# Neural-network predictions for known or invented materials (not calculations)

Li2InBS4 in I-4
functional: ML-evGW0
predicted band gap: 4.65 eV

amorphous N65Ti27Ta8 oxide
functional: ML-r2SCAN+rVV10
remark: a learned potential made the glass
density (d): 3.95 g/cm³